Estimated by a model fitted to DFT

Ge [Fd-3m], Pd migration by the vacancy mechanism, diamond-cubic, on Ge's site, paired with a vacancy of Ge, charge 0; surrogate HSE06; migration barrier 0.94 eV